Machine-learning estimates, not calculations

Formula & Symmetry & Case & Functional & Remark & Result \\
\hline
SiO2 & P3221 & interstitially diffusing Zr in charge state 0, α-quartz & estimated r2SCAN & - & rate-limiting migration barrier 0.78 eV \\
HfZrO4 & Pc & 1NN complex of a single Ga atom replacing Zr with Fe substituting for Hf, an ordered alloy & estimated HSE06 & - & complex binding energy for total charge -4 -0.18 eV \\
SiGe & F-43m & interstitial C diffusion, ordered zinc-blende, charge -2 & ML-predicted r2SCAN & - & hopping barrier for long-range diffusion 0.83 eV \\
zircon, ZrSiO4 & - & Ti_Si-H_i pair & ML-HSE06 & shallow levels aren't counted & transition level above valence band (+1/-1) 4.39 eV \\
HfO2 & Pca21 & Si replacing a Hf atom next to a Be atom at an interstitial site & ML-predicted HSE06 & shallow levels aren't counted & energy of the 0/-2 transition above the valence band top 5.17 eV \\
wurtzite GaN & - & complex of a B atom occupying a Ga site and La replacing a Ga atom & surrogate HSE06 & - & binding energy of the pair in charge state 0 0.57 eV \\
rock-salt MgO & - & complex of the Mg vacancy and Fe at a site normally held by Mg at nearest-neighbour separation & ML-predicted HSE06 & shallow levels aren't counted & ε(0/-1) above the valence band maximum 1.41 eV \\
Al2O3 & - & interstitial Sn carrying total charge +2, corundum & ML-HSE06 & - & migration barrier 2.57 eV \\
alpha-SnO & P4/nmm & Zr_Sn substitutional defect immediately neighbouring an empty O lattice site & surrogate HSE06 & - & binding energy of the 0 complex -0.11 eV \\
C & Fd-3m & complex of substitutional gold on the carbon sublattice and tellurium substituting for carbon & ML-HSE06 & - & binding energy of the +1 complex 4.79 eV \\
monoclinic ZrO2 & - & Al_Zr-Si_Zr pair & ML-predicted HSE06 & shallow levels aren't counted & transition level above valence band (0/-1) 1.01 eV \\
rutile GeO2 & P42/mnm & nearest-neighbour configuration of a single Cr interstitial and the Ge monovacancy & ML-HSE06 & shallow levels aren't counted & distance of the +2/+1 level below the conduction band 3.09 eV \\
zinc-blende InP & - & interstitial Al with charge +3 & ML-estimated r2SCAN & - & long-range migration barrier 1.42 eV \\
zinc-blende CdTe & - & V_Te vacancy beside substitutional Ta on the Cd sublattice & estimated HSE06 & - & binding energy in the neutral charge state 0.18 eV \\
GaAs & F-43m & Be in interstitial configuration in charge state 0, zinc-blende & ML-r2SCAN & - & migration barrier 0.81 eV \\
β-Si3N4 & - & Ga on Si's site next to O on N's site & ML-HSE06 & shallow levels aren't counted & 0/-2 charge-state transition energy above the VBM 4.66 eV \\